Properties predicted by machine learning for real and hypothetical materials (not first-principles results).

silver indium sulfide (101)/hexagonal boron nitride (0001) junction by ML-r2SCAN+rVV10 with HSE06 band edges → valence band discontinuity ΔE_v (positive if higher in AgInS2) 0.6 eV